{"compound": "SnMo2O5", "space_group": "Cmcm", "system": "(001) surface, from the bulk band edges", "method": "ML-r²SCAN+U", "valence band maximum below the vacuum level [eV]": 4.95}
{"compound": "monoclinic SrTi₂O₅(001) surface", "space_group": "C2/m, No. 12", "system": "from the bulk band edges", "method": "ML-r2SCAN meta-GGA", "valence band maximum below the vacuum level [eV]": 4.75}